Machine-learning estimates, not calculations

Formula; Method; Remark; Work of separation (WoS) [J/m2]
cubic titanium carbide (100) with a tetragonal Ti4O5 (100) overlayer; ML-estimated r2SCAN+rVV10; -; 2.9
P63/mmc PtSb(10-10) on Pnma LaInO3(100); ML-estimated r2SCAN+rVV10; this method failed a lab check: work of separation; 0.8